Machine-learning estimates for materials that may not exist

ML-r2SCAN+rVV10 gives bilayer VSeS<sub>3</sub> (remark: this method failed a lab check) a W<sub>sep</sub> of 0.30 J/m^2.
ML-r2SCAN+rVV10 predicts that bilayer HfGe (remark: this method failed a lab check) has a W<sub>sep</sub> of 0.40 J/m^2.
ML-r2SCAN+rVV10 predicts that bilayer TaCl<sub>2</sub> (remark: this method failed a lab check) has a W<sub>sep</sub> of 0.24 J/m^2.
ML-r2SCAN+rVV10 predicts that bilayer TiOSe (remark: this method failed a lab check) has a W<sub>sep</sub> of 0.32 J/m^2.
ML-r2SCAN+rVV10 gives bilayer Nb<sub>3</sub>SeCl<sub>7</sub> (remark: this method failed a lab check) a W<sub>sep</sub> of 0.24 J/m^2.
ML-r2SCAN+rVV10 gives bilayer Pa<sub>2</sub>Ni<sub>5</sub> (remark: this method failed a lab check) a W<sub>sep</sub> of 0.41 J/m^2.
ML-r2SCAN+rVV10 predicts that bilayer NbCoTe<sub>5</sub> (remark: this method failed a lab check) has a W<sub>sep</sub> of 0.38 J/m^2.
ML-r2SCAN+rVV10 gives bilayer MgPdTe<sub>4</sub> (remark: this method failed a lab check) a W<sub>sep</sub> of 0.44 J/m^2.
ML-r2SCAN+rVV10 predicts that bilayer Nb<sub>2</sub>PdS<sub>6</sub> (remark: this method failed a lab check) has a W<sub>sep</sub> of 0.35 J/m^2.
ML-r2SCAN+rVV10 gives bilayer SO<sub>2</sub> (remark: this method failed a lab check) a W<sub>sep</sub> of 0.19 J/m^2.
ML-r2SCAN+rVV10 predicts that bilayer PdSeO<sub>3</sub> (remark: this method failed a lab check) has a W<sub>sep</sub> of 0.41 J/m^2.
ML-r2SCAN+rVV10 predicts that bilayer AsI3 (remark: this method failed a lab check) has a W<sub>sep</sub> of 0.21 J/m^2.